Machine-learning estimates for known or invented materials (not simulated directly).

1. ordered Mg3Sb0.5As1.5 (space group Ia-3, cubic), vacant As site (VAs): ML-r²SCAN with HSE06 band edges (remark: further charges may be stable) trap level E_t − E_v (0/1-) 1.67 eV
2. Sr4AgAuO6 (space group Cmcm, orthorhombic), antisite Ag on the Sr sublattice (AgSr): ML-r²SCAN with HSE06 band edges (remark: further charges may be stable) trap level E_t − E_v (0/1-) 0.66 eV
3. cation-ordered wurtzite Zn3WN4, Li-on-Zn substitution (LiZn): ML-HSE06 (remark: further charges may be stable) trap level E_t − E_v (0/1-) 0.18 eV
4. HfTiO4 (space group P2/c), Nb on Hf's site: ML-r²SCAN with HSE06 band edges (remark: further charges may be stable) trap level E_t − E_v (0/1-) 3.98 eV
5. InP (space group P63mc, hexagonal), Mg-on-In substitution (MgIn): ML-HSE06 (remark: further charges may be stable) trap level E_t − E_v (0/1-) 0.05 eV
6. ordered Mg0.5Cd0.5Se (space group P-4m2, tetragonal), antisite Cd on the Se sublattice (CdSe): ML-r²SCAN+rVV10 with HSE06 band edges (remark: further charges may be stable) trap level E_t − E_v (0/1-) 2.65 eV
7. Na3TlF6 (space group R-3), interstitial F: ML-HSE06 (remark: further charges may be stable) trap level E_t − E_v (0/1-) 2.13 eV
8. zinc-blende CaSe, vacant Se site (VSe): ML-HSE06 (remark: further charges may be stable) trap level E_t − E_v (0/1-) 4.00 eV
9. AgAlSe2 (space group I-42d, tetragonal), Mn-on-Al substitution (MnAl): ML-r²SCAN with HSE06 band edges (remark: further charges may be stable) trap level E_t − E_v (0/1-) 0.78 eV
10. La2Cu2O2TeS (space group P4mm, tetragonal), Mn-on-Cu substitution (MnCu): ML-r²SCAN with HSE06 band edges (remark: further charges may be stable) trap level E_t − E_v (0/1-) 2.03 eV
11. Sr3Ga2N4 (space group C2/c, monoclinic), Se-on-N substitution (SeN): ML-HSE06 (remark: further charges may be stable) trap level E_t − E_v (0/1-) 2.62 eV
12. BaBe2Si2O7 (space group Pmn21, orthorhombic), Cl-on-O substitution (ClO): ML-r²SCAN with HSE06 band edges (remark: further charges may be stable) trap level E_t − E_v (0/1-) 5.80 eV
13. orthorhombic antiperovskite Ca3SiO (space group Pnma, orthorhombic), Sc-on-Si substitution (ScSi): ML-r²SCAN with HSE06 band edges (remark: further charges may be stable) trap level E_t − E_v (0/1-) 0.36 eV
14. Cu2MgSiSe2S2 (space group Fmm2, orthorhombic), N-on-S substitution (NS): ML-r²SCAN with HSE06 band edges (remark: further charges may be stable) trap level E_t − E_v (0/1-) 0.60 eV
15. ScBO3 (space group R-3c, rhombohedral), Mg-on-Sc substitution (MgSc): ML-r²SCAN with HSE06 band edges (remark: further charges may be stable) trap level E_t − E_v (0/1-) 1.28 eV
16. LaYSb2Se6 (space group P21/c, monoclinic), Tl-on-Se substitution (TlSe): ML-DD-RSH-CAM (remark: further charges may be stable) trap level E_t − E_v (0/1-) 0.78 eV
17. PtO2 (space group Pnnm, orthorhombic), N-on-O substitution (NO): ML-r²SCAN with HSE06 band edges (remark: further charges may be stable) trap level E_t − E_v (0/1-) 1.92 eV
18. Ba3SiO5 (space group I4/mcm), C on O's site: ML-HSE06 (remark: further charges may be stable) trap level E_t − E_v (0/1-) 2.33 eV
19. Hf7Ti7Si2O32 (space group P63, hexagonal), N-on-O substitution (NO): ML-r²SCAN with HSE06 band edges (remark: further charges may be stable) trap level E_t − E_v (0/1-) 1.79 eV
20. orthorhombic tin dioxide (SnO2) (space group No. 60), Sn-site Sm: ML-r²SCAN with HSE06 band edges (remark: further charges may be stable; 4f levels left out) trap level E_t − E_v (0/1-) 1.22 eV
21. Nd2BeO4 (space group Pna21, orthorhombic), vacant Nd site (VNd): ML-r²SCAN with HSE06 band edges (remark: further charges may be stable; 4f levels left out) trap level E_t − E_v (0/1-) 1.12 eV
22. MgP2 (space group P43212, tetragonal), Si-on-P substitution (SiP): ML-DD-RSH-CAM (remark: further charges may be stable) trap level E_t − E_v (0/1-) 1.34 eV
23. Zr3Mn6Ag2HgSe14 (space group P1, triclinic), vacant Se site (VSe): ML-r²SCAN with HSE06 band edges (remark: further charges may be stable) trap level E_t − E_v (0/1-) 1.27 eV
24. melilite-type Ba2ZnGe2O7, N-on-O substitution (NO): ML-DD-RSH-CAM (remark: further charges may be stable) trap level E_t − E_v (0/1-) 3.90 eV
25. Ca2NF (space group Fd-3m, cubic), Li-on-Ca substitution (LiCa): ML-r²SCAN with HSE06 band edges (remark: further charges may be stable) trap level E_t − E_v (0/1-) 0.85 eV
26. CuScS2 (space group P3m1), Ag on Sc's site: ML-DD-RSH-CAM (remark: further charges may be stable) trap level E_t − E_v (0/1-) 0.21 eV
27. Rb4La3YS8 (space group R-3m), Mg on La's site: ML-HSE06 (remark: further charges may be stable) trap level E_t − E_v (0/1-) 0.70 eV
28. Mg2Cr3TiS8 (space group R-3m, rhombohedral), antisite Mg on the Ti sublattice (MgTi): ML-HSE06 (remark: further charges may be stable) trap level E_t − E_v (0/1-) 0.53 eV
29. CdGeAs2 (space group I-42d, tetragonal), Ni-on-Cd substitution (NiCd): ML-r²SCAN+rVV10 with HSE06 band edges (remark: further charges may be stable) trap level E_t − E_v (0/1-) 0.36 eV
30. CdBe2Se3 (space group Cc, monoclinic), antisite Cd on the Se sublattice (CdSe): ML-r²SCAN with HSE06 band edges (remark: further charges may be stable) trap level E_t − E_v (0/1-) 2.67 eV
31. ZrMoS4 (space group Cmm2, orthorhombic), vacant Mo site (VMo): ML-r²SCAN+rVV10 with HSE06 band edges (remark: further charges may be stable) trap level E_t − E_v (0/1-) 0.42 eV
32. SrV2O6 (space group C2/m, monoclinic), antisite vanadium on the Sr sublattice: ML-r²SCAN with HSE06 band edges (remark: further charges may be stable) trap level E_t − E_v (0/1-) 3.54 eV